Estimates, from a fitted model

# ML-estimated bandgap [eV]; ML-estimated thermal conductivity [W/(cm K)]; ML-estimated static permittivity; ML-estimated volume per atom [Å³/atom]; ML-estimated Debye θ [K]
Ca$_{2}$Na$_{14}$O$_{9}$ | 3.9 0.0369 9.1 14.27 491
hexagonal K$_{2}$LiSb (P6$_{3}$/mmc) | 1.3 0.0163 10.7 34.3 208
Ba6Te6P2S3F18 | 3.0 0.0080 10.9 21.2 197
CsI$_{0.96}$Br$_{0.04}$ | 6.0 0.0091 6.4 47.5 125
Cs2AgYCl5.7O0.3 | 5.0 0.00435 8.6 29.8 173
orthorhombic Gd$_{0.97}$Ho$_{0.03}$AlO$_{3}$ (Pnma) | 7.2 0.057 18.4 10.45 597
Al$_{12}$TiEu$_{3}$S$_{23}$ | 2.4 0.0122 10.7 22.4 319
V$_{3}$BiPb$_{3}$S$_{12}$ | 1.1 0.0066 34.3 22.8 198
Cs2As3 | 0.9 0.0075 9.5 39.1 135
Na$_{3}$Zn$_{0.3}$Cu$_{0.7}$B$_{5}$O$_{10}$ | 2.8 0.0341 5.6 11.03 486
Ca$_{3}$B$_{6}$MoO$_{14}$ | 3.6 0.0390 10.4 10.63 562
CdNdAsS | 1.5 0.0204 20.0 24.7 264
Ba$_{9}$Ge$_{5}$O$_{7}$ | 0.8 0.0103 19.2 25.6 239
RbP$_{0.08}$Sb$_{0.92}$Te$_{2}$ | 0.60 0.0052 22.8 37.9 133
SrLiSb$_{0.5}$Al$_{0.5}$S$_{3}$ | 2.7 0.0085 16.5 22.2 295
YErO$_{3}$ | 5.8 0.0420 15.9 14.28 445
Rb$_{1.44}$Mn$_{5.96}$Ti$_{2.04}$O$_{16}$ | 1.5 0.0263 18.4 12.61 455
Ba3Dy2P4O16 | 6.9 0.0166 10.2 13.99 384
CuNa$_{2}$SbSe$_{3}$ | 1.4 0.0058 16.9 24.6 192
Ba$_{8}$Al$_{9.6}$Ga$_{0.4}$B$_{12}$O$_{41}$ | 5.3 0.0255 7.4 13.49 391
CoAlSeO$_{6}$ | 2.9 0.073 8.5 10.62 550
TiSnGa$_{2}$S$_{6}$ | 1.4 0.0117 26.7 22.2 267
In$_{4}$Ba$_{5}$Se$_{7}$Te$_{4}$ | 1.8 0.0056 12.0 33.2 167
Sr$_{3}$P$_{3}$S$_{10}$Br | 3.4 0.0092 9.1 24.6 254